Estimates for ideal, clean interfaces

When YZn (110)/RbHoO$_2$ (0001) is calculated with ML-r2SCAN+rVV10 (remark: this method failed a lab check: work of separation), the W$_{sep}$ is 0.29 J/m^2.

When NiAl(110) on PtCoO2(01−12) (delafossite structure) is calculated with ML-r2SCAN+rVV10 (remark: this method has passed no lab check, and failed one on pairs that react), the W$_{sep}$ is 2.55 J/m^2.

We ran ML-r2SCAN+rVV10 on I4/mmm In(001) on P-421c Pd4S(100) and found that its W$_{sep}$ is 2.96 J/m^2.

We ran ML-r2SCAN+rVV10 on Cu (111)/HgPo (110) and found that its W$_{sep}$ is 1.85 J/m^2.

We ran ML-r2SCAN+rVV10 on the diamond-structured C (110)–Cr (110) interface (remark: this method failed its lab check) and found that its W$_{sep}$ is 5.85 J/m^2.

When NaBr (110)/Sc$_4$C$_3$ (110) is calculated with ML-r2SCAN+rVV10, the W$_{sep}$ is 1.13 J/m^2.

We ran ML-r2SCAN+rVV10 on W$_2$B (001)/WB (112) and found that its W$_{sep}$ is 5.63 J/m^2.

We ran ML-r2SCAN+rVV10 on A15 W (111)/Pr (0001) and found that its W$_{sep}$ is 3.6 J/m^2.

When Fe$_2$B (101)/Ni$_3$Sn$_4$ (20$\bar{1}$) is calculated with ML-r2SCAN+rVV10, the W$_{sep}$ is 3.28 J/m^2.

We ran ML-r2SCAN+rVV10 on TbZn (110)/AlF$_3$ (11$\bar{2}$0) (remark: this method failed a lab check: work of separation) and found that its W$_{sep}$ is 1.29 J/m^2.

We ran ML-r2SCAN+rVV10 on Pd$_3$S (001)/CoSn$_2$ (110) and found that its W$_{sep}$ is 2.47 J/m^2.

When Pm-3n Nb3Te(111) on Pm-3n Nb3Ge(111) is calculated with ML-r2SCAN+rVV10, the W$_{sep}$ is 4.64 J/m^2.

When Tc (10$\bar{1}$1)/TiSi$_2$ (021) (Cmcm) is calculated with ML-r2SCAN+rVV10, the W$_{sep}$ is 4.51 J/m^2.

When LaRu$_2$ (100)/Si$_3$Ge (112) [diamond structure (110)] is calculated with ML-r2SCAN+rVV10 (remark: this method failed a lab check: work of separation), the W$_{sep}$ is 3.21 J/m^2.

We ran ML-r2SCAN+rVV10 on P2/c ScNbO4(010) on I4/mmm SrO2(001) and found that its W$_{sep}$ is 1.02 J/m^2.

We ran ML-r2SCAN+rVV10 on Sn (100)/Cr$_2$AlC (10$\bar{1}$0) and found that its W$_{sep}$ is 1.28 J/m^2.

We ran ML-r2SCAN+rVV10 on LaRh$_2$ (110)/V$_6$Si$_5$ (011) and found that its W$_{sep}$ is 3.75 J/m^2.

We ran ML-r2SCAN+rVV10 on Al (100)/MgSiAs$_2$ (101) (remark: this method failed a lab check: work of separation) and found that its W$_{sep}$ is 1.04 J/m^2.

When TaN (10$\bar{1}$0) (P$\bar{6}$2m)/Ru$_2$B$_3$ (10$\bar{1}$1) is calculated with ML-r2SCAN+rVV10, the W$_{sep}$ is 4.22 J/m^2.

When P63/mmc AlTi4N3(0001) on Pnnm NiSb2(010) is calculated with ML-r2SCAN+rVV10, the W$_{sep}$ is 2.9 J/m^2.

When the TaSi$_2$ (0001)–Be (0001) interface is calculated with ML-r2SCAN+rVV10 (remark: this method has passed no lab check, and failed one on pairs that react), the W$_{sep}$ is 3.08 J/m^2.

When ZrN (100)/LaSn$_3$ (100) is calculated with ML-r2SCAN+rVV10, the W$_{sep}$ is 2.03 J/m^2.

We ran ML-r2SCAN+rVV10 on PdCoO$_2$ (01$\bar{1}$2)/FeRh (100) and found that its W$_{sep}$ is 3.55 J/m^2.

When I4/mmm TaNi2(110) on P63/mmc Hf(10-10) is calculated with ML-r2SCAN+rVV10, the W$_{sep}$ is 4.22 J/m^2.